Predictions of a model fitted to DFT (not first-principles results)

## Mn4Cr2Cu3Ni3Te10 (space group C2/m)
ML-DFT-r2SCAN results
magnitude of the spin polarisation P at the Fermi energy: 23 %

## Tl<sub>2</sub>TiS<sub>4</sub> (space group Pbca, no. 61)
ML-r2SCAN + spin-orbit coupling results
conduction-electron spin splitting: 0 meV